Machine-learning estimates, not calculations

When the HoTe(100) [Fm-3m]/HfN(100) [Fm-3m] interface is calculated with estimated r²SCAN+rVV10, the work of separation is 1.26 J/m².
When the Ag(110) [Fm-3m]/CuCrO2(1-102) [R-3m] interface is calculated with estimated r²SCAN+rVV10 (remark: this method failed a lab check: work of separation), the work of separation is 1.17 J/m².
When the Ti6Ge5(010) [Ibam]/HfB2(10-11) [P6/mmm] interface is calculated with estimated r²SCAN+rVV10, the work of separation is 3.38 J/m².
When the CrSb(0001) [P63/mmc]/MgBr2(0001) [P-3m1] interface is calculated with estimated r²SCAN+rVV10 (remark: this method failed a lab check: work of separation), the work of separation is 0.32 J/m².
When the CdSe(11-20) [P63mc]/RbTbSe2(0001) [R-3m] interface is calculated with estimated r²SCAN+rVV10, the work of separation is 0.24 J/m².
When the ScSb(100) [Fm-3m]/YSi2(001) [I41/amd] interface is calculated with estimated r²SCAN+rVV10, the work of separation is 1.18 J/m².
When the Cu3VS4(110) [P-43m]/NdAlO3(10-14) [R-3c] interface is calculated with estimated r²SCAN+rVV10, the work of separation is 0.97 J/m².
We ran estimated r²SCAN+rVV10 on the Au(111)/Ti2N(111) interface (remark: this method has passed no lab check, and failed one on pairs that react) and found that its work of separation is 2.59 J/m².
We ran estimated r²SCAN+rVV10 on the TaTe2(20-1) [C2/m]/CoSi(111) [P213] interface and found that its work of separation is 1.94 J/m².
When the Co2FeSi(100) [Fm-3m]/W2B(211) [I4/mcm] interface is calculated with estimated r²SCAN+rVV10, the work of separation is 5.02 J/m².
We ran estimated r²SCAN+rVV10 on the TaN(10-10) [P-6m2]/LaCuO2(11-20) [R-3m] interface (remark: this method failed a lab check: work of separation) and found that its work of separation is 1.06 J/m².
When Im-3 IrAs3(100) on R-3m CuRhO2(01-12) is calculated with estimated r²SCAN+rVV10, the work of separation is 1.79 J/m².
We ran estimated r²SCAN+rVV10 on the TiN(100) [Fm-3m]/FeAl3Si2(100) [Pbcn] interface and found that its work of separation is 1.49 J/m².
We ran estimated r²SCAN+rVV10 on Im-3m Mo(110) on Fd-3m LiGa(110) and found that its work of separation is 3.46 J/m².
When I4/mcm Zr2Si(211) on R-3m PdCoO2(01-12) is calculated with estimated r²SCAN+rVV10, the work of separation is 3.64 J/m².
When the Pd4S(100) [P-421c]/NbIr(101) [P4/mmm] interface is calculated with estimated r²SCAN+rVV10, the work of separation is 4.34 J/m².
When the MgTe2(100) [Pa-3]/Rb2O(100) [Fm-3m] interface is calculated with estimated r²SCAN+rVV10, the work of separation is 0.4 J/m².
We ran estimated r²SCAN+rVV10 on the Nb3Te(100) [Pm-3n]/PbTe(100) [Fm-3m] interface (remark: this method failed a lab check: work of separation) and found that its work of separation is 1.77 J/m².
We ran estimated r²SCAN+rVV10 on the HgIn(11-20) [R-3m]/FeAl3Si2(100) [Pbcn] interface and found that its work of separation is 1.31 J/m².
We ran estimated r²SCAN+rVV10 on the Zr2N2S(0001) [P63/mmc]/CaMg2As2(0001) [P-3m1] interface and found that its work of separation is 1.03 J/m².
When the NbO(100) [Pm-3m]/Th(111) [Fm-3m] interface is calculated with estimated r²SCAN+rVV10, the work of separation is 2.97 J/m².
When Cu3Au(111) on NiSi(210) (MnP structure) is calculated with estimated r²SCAN+rVV10 (remark: this method has passed no lab check, and failed one on pairs that react), the work of separation is 2.92 J/m².
When the NiAl(110)/NbC(001) interface is calculated with estimated r²SCAN+rVV10 (remark: this method has passed no lab check, and failed one on pairs that react), the work of separation is 2.19 J/m².
We ran estimated r²SCAN+rVV10 on R-3m Y2C(0001) on P-3m1 Ba5Nb4O15(0001) (remark: this method failed a lab check: work of separation) and found that its work of separation is 1.72 J/m².